Estimates for ideal, clean interfaces

Q: What does ML-estimated r2SCAN+rVV10 give for strontium sulfide (100) with a RbDyO$_{2}$ (10$\bar{1}$4) overlayer?
A: The ideal work of separation is 0.47 J m-2.

Q: What does ML-estimated r2SCAN+rVV10 give for titanium silicon carbide (0001) with a V$_{6}$C$_{5}$ (0001) overlayer?
A: The ideal work of separation is 5.93 J m-2.